{"formula": "MgTiPt2B", "sg": "P4/mmm", "xc": "ML-DFT-r2SCAN", "luminous transmittance T_lum for a 10 nm thin film [%]": 26}
{"formula": "MgPtAl", "sg": "C2/m", "xc": "ML-DFT-r2SCAN", "luminous transmittance T_lum for a 10 nm thin film [%]": 30}
{"formula": "AuCuGa2Y", "sg": "P4/nmm", "xc": "ML-DFT-r2SCAN", "luminous transmittance T_lum for a 10 nm thin film [%]": 37}
{"formula": "YHfPtAs", "sg": "F-43m", "xc": "ML-DFT-r2SCAN", "luminous transmittance T_lum for a 10 nm thin film [%]": 37}
{"formula": "Ge3PS4Y8", "sg": "R-3m", "xc": "ML-DFT-r2SCAN", "luminous transmittance T_lum for a 10 nm thin film [%]": 44}
{"formula": "CoGdIn5", "sg": "P4/mmm", "xc": "ML-DFT-r2SCAN", "luminous transmittance T_lum for a 10 nm thin film [%]": 15}
{"formula": "AgCa2Ga3", "sg": "Fmmm", "xc": "ML-DFT-r2SCAN", "luminous transmittance T_lum for a 10 nm thin film [%]": 31}
{"formula": "AuCaPt20SrZn", "sg": "Pmm2", "xc": "ML-DFT-r2SCAN", "luminous transmittance T_lum for a 10 nm thin film [%]": 22}
{"formula": "Mg3Pt12Sb", "sg": "I-4m2", "xc": "ML-DFT-r2SCAN", "luminous transmittance T_lum for a 10 nm thin film [%]": 15}
{"formula": "MnPt4Zn3", "sg": "R-3m", "xc": "ML-DFT-r2SCAN", "luminous transmittance T_lum for a 10 nm thin film [%]": 29}
{"formula": "AuGa4Rh", "sg": "P6_422", "xc": "ML-DFT-r2SCAN", "luminous transmittance T_lum for a 10 nm thin film [%]": 20}
{"formula": "Al3Mg2Rh", "sg": "C2/c", "xc": "ML-DFT-r2SCAN", "luminous transmittance T_lum for a 10 nm thin film [%]": 17}